Surrogate-model predictions

Crystal & Functional & Remark & Result \\
\hline
AlB$_{2}$(0001) grown on Sb$_{2}$Te(0001) & ML-estimated r²SCAN+rVV10 & - & work of separation (WoS) 0.56 J m-2 \\
Pm-3m TiRu(100) on P-4m2 AlInP2(100) [zincblende (110)] & ML-estimated r²SCAN+rVV10 & this method failed a lab check: work of separation & work of separation (WoS) 3.32 J m-2 \\
AuSn(0001) grown on Pd$_{3}$S(001) & ML-estimated r²SCAN+rVV10 & - & work of separation (WoS) 2.44 J m-2 \\
Be(0001) deposited on MgGa$_{2}$O$_{4}$(001) & ML-estimated r²SCAN+rVV10 & this method failed a lab check: a work of adhesion's change between two substrates & interfacial cleavage energy 0.64 J m-2 \\
Im-3m Cs(100) on P63mc GaN(10-10) & ML-estimated r²SCAN+rVV10 & this method failed a lab check: work of separation & work of separation (WoS) 0.83 J m-2 \\
Ti$_{8}$C$_{5}$(01$\bar{1}$2) grown on ScNiSb(100) & ML-estimated r²SCAN+rVV10 & this method failed a lab check: work of separation & work of separation (WoS) 2.4 J m-2 \\
In(101) on Ta2Si(112) (CuAl2 structure) & ML-estimated r²SCAN+rVV10 & this method has passed no lab check, and failed one on pairs that react & interfacial cleavage energy 2.27 J m-2 \\
Cd(10$\bar{1}$0) grown on AlAs(110) & ML-estimated r²SCAN+rVV10 & this method failed a lab check: work of separation & work of separation (WoS) 0.91 J m-2 \\